ML-r2SCAN with HSE06 band edges predicts that a TaPd3 contact on Si(110), with interfacial Sb (remark: this method failed a lab check) has an electron barrier of 0.44 eV.

ML-r2SCAN+rVV10 predicts that Bi(0001) bonded to CaSnO3(001) (remark: this method failed a lab check) has a work of separation of 0.46 J/m².

ML-r²SCAN predicts that V3As6Pd2Ru9 in Amm2 (remark: without LO-TO splitting) has a highest zone-center phonon of 300 cm⁻¹.

ML-r²SCAN predicts that SrZr2F10 in P4/mmm (at 300 K) has an isotopically pure lattice thermal conductivity of 1.27 W/(m K).

ML-r2SCAN with HSE06 band edges predicts that interstitial Li in TiO2 in P42/mnm (remark: further charges may be stable) has a transition level above valence band (+1/0) of 3.21 eV.

ML-r2SCAN with hybrid band edges gives the GaN/a-Y0.7Ca0.3O1.35 interface (remark: a learned potential made the glass; this method failed a lab check) an electron barrier of 1.36 eV.

ML-r²SCAN gives Al5O6 (aluminum oxide) in P21/m a formation energy of -2.90 eV per atom.

ML-r2SCAN+rVV10 gives Ag3Sn(001) (Pmmn)/RbF(100) (Fm-3m) (remark: this method failed a lab check) a work of separation of 0.34 J/m².